Surrogate-model predictions

Compound	Symmetry	System	Theory	Result
cuprite (Cu2O)	-	nearest-neighbor pair of S substituting for O and Na in place of one Cu atom	surrogate HSE06	binding energy of the complex formed via Na_Cu(0) + S_O(+1) → Na_Cu–S_O(+1) 0.08 eV
cubic Y2O3	Ia-3	first-neighbour pair formed by Sn on the Y sublattice and a single P atom replacing O	ML-predicted HSE06	association energy for P_O(-1) + Sn_Y(-1) → P_O–Sn_Y(-2) 0.71 eV
monoclinic ZrO2	-	complex of C on the O site and a Na interstitial	estimated HSE06	binding energy (positive if they attract) (C_O(-2) + Na_i(+1) → C_O–Na_i(-1)) 0.68 eV
polar orthorhombic HfO2	-	one Ca atom in place of a host Hf atom in the first coordination shell of Te occupying one O site	estimated HSE06	binding energy, neutral complex from neutral partners 3.08 eV
hexagonal La2O3	P-3m1	Be_La-Zr_La complex	estimated HSE06	binding energy at E_F = the conduction band's bottom 0.18 eV
crystalline InGaZnO4, with Ga and Zn ordered in rows	-	Nb on In's site next to S on O's site	ML-predicted HSE06	pair binding energy for a Fermi level at mid-gap -0.11 eV
wurtzite AlN	-	nearest-neighbour pair of the As-on-N substitution and a vacant N site	ML-HSE06	binding energy with the Fermi level at the conduction band's bottom 1.26 eV
cubic diamond (C)	-	one C atom in an interstitial position with substitutional Sc on the C site as its nearest neighbour	estimated HSE06	equilibrium binding energy at mid-gap 2.82 eV
wurtzite ZnO	-	B occupying one Zn site in the first coordination shell of Sn occupying one Zn site	ML-predicted HSE06	binding energy associated with B_Zn(+1) + Sn_Zn(+1) + e⁻ → B_Zn–Sn_Zn(+1) 0.43 eV
rock-salt MgO	-	Cl occupying one O site immediately neighbouring Mn at an interstitial site	ML-HSE06	energy gain upon Cl_O(+1) + Mn_i(+2) → Cl_O–Mn_i(+3) -0.92 eV
Hf0.5Zr0.5O2 in hafnia's polar orthorhombic form, with Hf and Zr in alternate (001) planes	-	nearest-neighbor pair of Y in place of one Hf atom and P at an O site	ML-estimated HSE06	binding energy of the complex formed via P_O(+1) + Y_Hf(-1) → P_O–Y_Hf(0) 0.31 eV
α-Al2O3	-	complex of a Ge atom occupying an Al site and Sn on the Al site	ML-estimated HSE06	binding energy (positive if they attract) (Ge_Al(-1) + Sn_Al(-1) → Ge_Al–Sn_Al(-2)) 0.09 eV
In0.5Ga0.5As, with In and Ga in alternate (001) planes (the real alloy is mostly random)	-	single La atom replacing In in the first coordination shell of Mg occupying one In site	estimated HSE06	complex binding energy with E_F at mid-gap 0.01 eV
alpha-quartz SiO2	-	nearest-neighbor pair of Lu in place of one Si atom and Ga replacing a Si atom	estimated HSE06	binding energy for E_F pinned at the valence band's top 0.98 eV
rutile SnO2	-	Cu_Sn-K_i pair	estimated HSE06	pair binding energy at total charge +1 0.64 eV
hexagonal GaN	-	Ta_Ga-N_i pair	ML-estimated HSE06	binding energy (positive if they attract) (Ta_Ga(+1) + N_i(-1) → Ta_Ga–N_i(0)) 1.86 eV
bixbyite In2O3	Ia-3	Zn atom occupying an In site beside a Be atom occupying an In site	surrogate HSE06	reaction energy gain for Be_In(-1) + Zn_In(-1) → Be_In–Zn_In(-2) -0.28 eV
4H-SiC	P63mc	Be_C-F_i pair	ML-estimated HSE06	binding energy of the complex formed via Be_C(-2) + F_i(-1) → Be_C–F_i(-3) -0.62 eV
GaSb-I	-	V_Ga-Na_i pair	ML-predicted HSE06	pair binding energy at total charge 0 0.51 eV
germanium	-	complex of an extra, interstitial Co atom and a Cu interstitial	surrogate HSE06	binding energy (positive if they attract) (Co_i(+1) + Cu_i(+1) → Co_i–Cu_i(+2)) -0.13 eV
diamond cubic elemental silicon	Fd-3m	complex formed by a vacancy and interstitial vanadium	ML-predicted HSE06 hybrid DFT	pairing energy (Fermi energy at the conduction band edge, energy cost of separating the pair) 2.85 eV
orthorhombic Si2N2O	-	B on Si's site next to Ta on Si's site	estimated HSE06	binding energy for B_Si(0) + Ta_Si(+1) → B_Si–Ta_Si(+1) 0.5 eV
bulk 2H-WS2	-	Mg_W-P_W pair	surrogate HSE06	association energy for Mg_W(0) + P_W(0) → Mg_W–P_W(0) 0.71 eV
fluorite CaF2	-	V_Ca-O_i pair	ML-estimated HSE06	binding energy (positive if they attract) (v_Ca(0) + O_i(0) → v_Ca–O_i(0)) 2.63 eV
hafnon, HfSiO4	-	Be on Si's site next to Y on Si's site	ML-predicted HSE06	fixed-charge binding energy (q = +2) 1.48 eV
beta-Ga2O3	C2/m	first-neighbour pair formed by Te substituting for O and Mg on the Ga sublattice	ML-HSE06	fixed-charge binding energy for Mg_Ga(-1) + Te_O(+2) → Mg_Ga–Te_O(+1) 1.18 eV
zinc-blende InP	-	nearest-neighbor pair of antimony replacing an indium atom and a Mo_In substitution	surrogate HSE06	binding energy when E_F lies at the conduction band's bottom 0.46 eV
2H-MoS2	-	carbon on the sulfur site next to a tin atom occupying a molybdenum site	surrogate HSE06	binding energy, neutral complex from neutral partners 0.6 eV
2H-WSe2	-	Re substituting for W beside Li in place of one W atom	ML-HSE06	binding energy, neutral complex from neutral partners 1.54 eV
tetragonal SrTiO3	-	substitutional Ga on the Ti sublattice paired with N substituting for O	ML-HSE06	complex binding energy for total charge -2 -0.11 eV